Surrogate-model predictions

Pbcm TlF(100) on Fddd RuAl2(101)
functional: estimated r2SCAN+rVV10
separation work: 0.6 J m⁻²

P42/mnm V8N(110) on Pbcn FeAl3Si2(001)
functional: estimated r2SCAN+rVV10
separation work: 4.4 J m⁻²

VB2(10-12) (P6/mmm) grown on KLaS2(10-14) (R-3m)
functional: estimated r2SCAN+rVV10
remark: this method failed a lab check: work of separation
separation work: 1.5 J m⁻²

MnGa(001) (P4/mmm) grown on RbHoSe2(11-20) (R-3m)
functional: estimated r2SCAN+rVV10
remark: this method failed a lab check: work of separation
separation work: 1.4 J m⁻²

Ni3Sn4(001) (C2/m) grown on Ba2PdF6(100) (Cmce)
functional: estimated r2SCAN+rVV10
remark: this method failed a lab check: work of separation
separation work: 0.8 J m⁻²

SrPd5(0001) (P6/mmm) grown on LiBr(110) (Fm-3m)
functional: estimated r2SCAN+rVV10
remark: this method failed a lab check: work of separation
separation work: 0.8 J m⁻²

YSi2(10-10) (P6/mmm) grown on Th2N2Te(103) (I4/mmm)
functional: estimated r2SCAN+rVV10
remark: this method failed a lab check: work of separation
separation work: 1.1 J m⁻²

PdCoO2(01-15) (R-3m) grown on KMgF3(100) (Pm-3m)
functional: estimated r2SCAN+rVV10
remark: this method failed a lab check: work of separation
separation work: 0.9 J m⁻²

Cu2ZnGeTe4(100) (I-4) grown on Sr2Nb2O7(010) (Cmc21)
functional: estimated r2SCAN+rVV10
separation work: 0.2 J m⁻²

I4/mmm NbPd3(112) on Pm-3m CuAu3(111)
functional: estimated r2SCAN+rVV10
separation work: 3.5 J m⁻²

P63/mmc Ti(0001) on Fm-3m Cs2PtCl6(110)
functional: estimated r2SCAN+rVV10
remark: this method failed a lab check: work of separation
separation work: 2.4 J m⁻²

Ag3PO4(110) (P-43n) grown on SnF3(110) (Fm-3m)
functional: estimated r2SCAN+rVV10
separation work: 0.6 J m⁻²

Sc2C(10-10) (P-3m1) grown on Co2FeAl(110) (Fm-3m)
functional: estimated r2SCAN+rVV10
separation work: 2.4 J m⁻²

PdGe(111) (Pnma) grown on BaBr2(100) (Pnma)
functional: estimated r2SCAN+rVV10
remark: this method failed a lab check: work of separation
separation work: 0.5 J m⁻²

P63/mmc Mg(10-11) on I4/m Ti5Te4(100)
functional: estimated r2SCAN+rVV10
separation work: 0.6 J m⁻²

ZrSi2(021) (Cmcm) grown on Co2Si(101) (Pnma)
functional: estimated r2SCAN+rVV10
separation work: 4.3 J m⁻²